Estimates from a network trained on simulations for real and hypothetical materials:

crystal, space group, case, theory, remark, transition level above valence band (+1/0) [eV]
Li5ReO6, C2/m, interstitial H, ML-r2SCAN with HSE06 band edges, further charges may be stable, 2.80
silicon diselenide, "P2₁/c, no. 14", C_Se center, ML-r2SCAN+rVV10 with HSE06 band edges, further charges may be stable, 0.67
CdZn₃Se₄, "P4̄3m, no. 215", Nb_Zn center, ML-HSE06 hybrid DFT, further charges may be stable, 1.52
NaSi2As3, Cc, As on Na's site, ML-HSE06 hybrid DFT, further charges may be stable, 0.54
niobium pentafluoride, "I4/m, no. 87", W_Nb center, ML-HSE06 hybrid DFT, further charges may be stable, 4.78
InSiTe, "R3̄m, no. 166", F_Te center, ML-HSE06 hybrid DFT, further charges may be stable, 0.45
Na₂SrMgBi₂, "Pmc2₁, no. 26", v_Na center, ML-r2SCAN+rVV10 with HSE06 band edges, further charges may be stable, 0.01
Ga4SiO8, C2/m, Sn on Ga's site, ML-HSE06 hybrid DFT, further charges may be stable, 4.37
Hf3ZrO8, I-42m, Nb on Zr's site, ML-HSE06 hybrid DFT, further charges may be stable, 3.94
C₁₁H₆Li₂N₆O, "Ima2, no. 46", F_O center, ML-r2SCAN+rVV10 with HSE06 band edges, further charges may be stable, 1.71
CaMg₃Ni₂H₈, "C2/c, no. 15", v_Ni center, ML-r2SCAN with HSE06 band edges, further charges may be stable, 0.86
CdMgSn₂As₄, "I4̄, no. 82", Pd_Sn center, ML-r2SCAN with HSE06 band edges, further charges may be stable, 0.25